Estimated by a model fitted to DFT

Crystal & Theory & Remark & Result \\
\hline
P63/mmc AlTi4N3(0001) on P6222 TaGe2(0001) & ML-estimated r²SCAN+rVV10 & - & work of separation per unit area 5.46 J m-2 \\
GaP(100) deposited on NdSF(001) & ML-estimated r²SCAN+rVV10 & - & work of separation per unit area 1.02 J m-2 \\
Nd$_{2}$O$_{2}$Te(103) deposited on Ar(110) & ML-estimated r²SCAN+rVV10 & - & work of separation per unit area 0.13 J m-2 \\
Cu(111)/Ni$_{2}$B(112) & ML-estimated r²SCAN+rVV10 & this method has passed no lab check, and failed one on pairs that react & interface separation energy 3.56 J m-2 \\
Rh$_{2}$P(110) deposited on ZrMo$_{2}$O$_{8}$(001) & ML-estimated r²SCAN+rVV10 & this method failed a lab check: work of separation & work of separation per unit area 0.92 J m-2 \\
WN(10$\bar{1}$0) deposited on ZrAl$_{3}$(101) & ML-estimated r²SCAN+rVV10 & - & work of separation per unit area 2.79 J m-2 \\
Co$_{2}$Si(001) deposited on HfIr$_{3}$(111) & ML-estimated r²SCAN+rVV10 & - & work of separation per unit area 4.73 J m-2 \\
CuAl$_{2}$(110) deposited on NbB$_{2}$(0001) & ML-estimated r²SCAN+rVV10 & - & work of separation per unit area 4.09 J m-2 \\